Machine-learning estimates, not calculations

Formula	Case	Theory	Result
rhombohedral perovskite LaAlO3	Li substituting for Al immediately neighbouring Y occupying one La site	ML-estimated HSE06	E_B (neutral) 0.21 eV
SiC	N_Si with a neighbouring V_Si [+3], 3C	ML-estimated HSE06	migration energy 7.24 eV